Surrogate-model predictions

Fm-3m VN(100) on Im-3m Ta(100) by surrogate r2SCAN+rVV10 => work of separation 3.87 J/m²